crystal	space group	system	functional	remark	result
R-3m Ba3As2O8(01-12) on P63/mmc YSF(10-10)	-	-	ML-r2SCAN+rVV10 with HSE06 band edges	-	VBM of Ba3As2O8 relative to YSF -1.57 eV
BaCo5As6Rh5	No. 63	-	ML-r2SCAN meta-GGA	-	bulk modulus B 145 GPa
hexagonal molybdenum disulfide (0001)/BaO2H2(001) stack, fit 2	-	-	ML-r2SCAN+rVV10	this method failed a lab check	ideal work of separation 0.31 J/m²
Ag6Sr2P5	No. 139	-	ML-DFT (PBEsol)	-	bulk modulus B 84 GPa
amorphous La83Ti17 oxide	-	-	ML-r2SCAN meta-GGA	a learned potential made the glass	static dielectric constant ε_0 25.7
amorphous Mg70As30 oxide	-	-	ML-r2SCAN meta-GGA	a learned potential made the glass	E_form -2.59 eV atom⁻¹
Fe11Co4B6	P4/nmm	(111) surface	ML-r2SCAN meta-GGA	-	E_ads(H) from r2SCAN -0.74 eV
Y2Sr2O5	No. 12	-	ML-r2SCAN meta-GGA	-	Tr(κ_L)/3 of the isotopically pure material at 300 K (BTE, r2SCAN functional) 7.0 W/(m·K)
Ga5Sc3O12	No. 230	-	ML-r2SCAN meta-GGA	-	clamped-ion dielectric permittivity ε(∞) 4.15
AlZnAsS	No. 25	-	ML-HSE06 hybrid DFT	-	clamped-ion dielectric permittivity ε(∞) 6.68
Hf2Mg2Zn3Pt4	P4/mmm	-	ML-r2SCAN meta-GGA	-	formation energy from the elements -0.75 eV atom⁻¹
Ca-terminated calcium stannate (010) covered by cobalt aluminide (110)	-	-	ML-r2SCAN+rVV10 with HSE06 band edges	-	barrier height Φ_Bn 0.34 eV
CuAg2PS4	No. 82	(105) surface	ML-r2SCAN meta-GGA	-	specific surface energy 0.35 J/m²
AlCu3Se4	No. 121	(101) surface	ML-r2SCAN meta-GGA	-	specific surface energy 0.51 J/m²
Sr3B2F12	No. 165	-	ML-HSE06+D3	-	predicted band gap E_g 9.97 eV
niobium phosphide (001)/tin tungstate (010) stack, fit 2	-	-	ML-r2SCAN+rVV10	this method failed a lab check	ideal work of separation 1.97 J/m²